compound & symmetry & method & E_f [eV atom⁻¹] \\
\hline
Sr12Ac5Nb13O31 & I4/m & ML-PBEsol & -2.67 \\
CaScNi2Si4 & Amm2 & ML-r2SCAN & -0.68 \\